Estimates for ideal, clean interfaces

formula & theory & remark & work of separation W$_{sep}$ [J/m²] \\
\hline
Cmcm TaB(111) on C2/m TaSb2(10-1) & ML-estimated r2SCAN+rVV10 & - & 1.94 \\
P63/mmc Sm(0001) on Cmce KO(111) & ML-estimated r2SCAN+rVV10 & this method failed a lab check: work of separation & 0.42 \\